Formula & Symmetry & System & Theory & Remark & Result \\
\hline
Ag5CsTe3 & P4_2/mnm, no. 136 & I_Te center & ML-r2SCAN+rVV10 with HSE06 band edges & further charges may be stable & charge-state transition level (+1/0) referenced to the VBM 0.48 eV \\
In (101) in contact with Ti2N (101) & - & - & ML-r2SCAN+rVV10 & this method failed a lab check & separation work 2.33 J m-2 \\
KO3RbTi(10-1) slab & C2/c, no. 15 & - & ML-DFT (r2SCAN) & - & surface energy 0.48 J m-2 \\
β-Al1.25In0.25Ga0.5O3/β-(Al0.375Ga0.625)2O3 heterojunction (substrate: β-Al0.5Ga1.5O3(−201)) & - & - & an ML model of a dielectric-dependent hybrid + spin-orbit coupling & this method failed a lab check & conduction band offset (second layer relative to the first layer) -0.18 eV \\
ordered InSb0.5As0.5 & I-42d, no. 122 & Vac_As center & ML-r2SCAN+rVV10 with HSE06 band edges & further charges may be stable & charge-state transition level (+1/0) referenced to the VBM 0.36 eV \\
TaIr3/InP (001) Schottky contact & - & - & ML-r2SCAN with HSE06 band edges & this method failed a lab check & Schottky barrier to the conduction band 0.41 eV \\
GeInSe3 & Pm, no. 6 & - & ML-DFT (r2SCAN) & - & shear modulus G 12.5 GPa \\
Pd (111) in contact with Sn-terminated CaSnO3 (010) & - & - & ML-r2SCAN+rVV10 with HSE06 band edges & - & Schottky barrier to the conduction band 1.90 eV \\